1. SnSe₂(0001) grown on rhombohedral MoS₂(0001), lattice match 2: ML-r2SCAN+rVV10 with HSE06 band edges valence-band edge of the film above that of the substrate -0.68 eV
2. (101̄3)-oriented GaNiO₂ surface (space group P6₃/mmc): ML-GGA-PBEsol work function Φ 4.58 eV
3. amorphous K46Se43Te11: ML-r2SCAN+rVV10 (remark: a learned potential made the glass) mass density (ρ) 4.11 g cm⁻³
4. junction between KₓNa₁₋ₓTaO₃ (x = 0.5) and SrZrO₃ on a (001) KNbO₃ substrate: an ML model of a dielectric-dependent hybrid + SOC (remark: this method failed a lab check) conduction-band edge of the second layer above that of the first layer 1.79 eV
5. YSbTe2 (space group Amm2): ML-r2SCAN+rVV10 formation energy -1.03 eV atom⁻¹
6. Zr₃Ge₂O₁₀ (space group I4₁/a): ML-HSE estimated band-gap energy 5.70 eV
7. lithium arsenide (space group P6₃/m): ML-HSE formation energy -0.74 eV atom⁻¹
8. ZnAsO₃ (space group R3̄), V(O) migration, ion charge: -2, path: the easiest: ML-r2SCAN on a learned potential's paths migration energy barrier 0.71 eV
9. VBeCsS₃ (space group Cmcm), cesium vacancy: ML-HSE (remark: further charges may be stable) (0/1+) thermodynamic transition level above the valence band edge 0.08 eV
10. (0001)-oriented Zn₁₆CuLa₂ surface (space group R3m): ML-r²SCAN work function Φ 3.74 eV
11. SrTe₃O₁₀ (space group P2₁/c): ML-r2SCAN+U bulk modulus K 87 GPa
12. LaCu₂(0001) contact on rhombohedral LaAlO₃(011̄2): ML-r2SCAN+rVV10 with HSE06 band edges (remark: this method failed a lab check) Schottky barrier height for electrons 1.98 eV
13. Fm-3m PbF2(110) on R-3m Ba3Nb2O8(01-12), fit 2: ML-r2SCAN+rVV10 with HSE06 band edges valence-band edge of the film above that of the substrate -0.16 eV
14. CuPm₂La₃O₈ (space group P4̄): ML-r²SCAN mh* 7.1 m0
15. (0001)-oriented Sb₃Se₄ surface (space group R3̄m): ML-r2SCAN+D4 work function Φ 4.55 eV
16. PtBa₄Si₃O₁₂ (space group P1̄): ML-r²SCAN modulus of rigidity 29.9 GPa
17. Zr₅ScLiS₈ (space group P3₁): ML-r²SCAN estimated band-gap energy 0.00 eV
18. δ-NbN(100)/LaZn(100): ML-r2SCAN+rVV10 (remark: this method failed a lab check) ideal work of separation 2.10 J m-2
19. Fm-3m KH(100) on Fm-3m Cu(111), fit 4: ML-r2SCAN+rVV10 (remark: this method failed a lab check) ideal work of separation 1.04 J m-2
20. (110)-oriented MoMgPbSrO₆ surface (space group I4̄): ML-r²SCAN ionization potential 5.36 eV
21. Zn₂YSb (space group Pmma): ML-r²SCAN bulk modulus K 69 GPa
22. Ga in Cu at 400 K: ML-r²SCAN free energy change per solute atom on segregation from the bulk to grain boundaries -0.23 eV
23. C₂₆H₂₄CoAs₂O₁₂ (space group P1̄): ML-r2SCAN+rVV10 modulus of rigidity 8.8 GPa
24. MoMn2 (space group Pnma), (102) surface: an ML model of the study of adsorption in HSE06 (starting from r2SCAN's structures) ΔE_S* (HSE06) -2.79 eV
25. Sn4P3Te (space group P63/mmc): ML-r²SCAN estimated band-gap energy 0.00 eV
26. Be2AlGe2N5 (space group C2221), at 300 K: ML-r²SCAN lattice thermal conductivity κ_pure of isotopically pure material 75 W/(m·K)
27. Al₂BiIrTi₂ (space group P6̄m2): ML-r²SCAN bulk modulus K 120 GPa
28. (001)-oriented AlCu₂CaS₄ surface (space group I4̄2m): ML-r²SCAN work function Φ 5.59 eV
29. VZnMg₁₄O₁₆ (space group P4/mmm): ML-r2SCAN+U mh* 17.5 m0
30. FeNi₂F₆ (space group Pbcn): ML-r2SCAN+U+rVV10 bulk modulus K 115 GPa
31. Sn₂InCl₅ (space group I4/mcm): ML-r2SCAN+rVV10 estimated band-gap energy 2.84 eV
32. La2YMgGa2Ag2 (space group P-1): ML-r²SCAN Drude plasma frequency 2.31 eV